Formula; Space group; Functional; Result
tetragonal Ca2LaAg3; P4/mmm; ML-DFT (r2SCAN); first (lowest) plasmon energy 10.1 eV
triclinic C4H10SrN2O5; P-1; ML-r2SCAN+rVV10 shifted to the HSE06 gap; 589 nm birefringence 0.113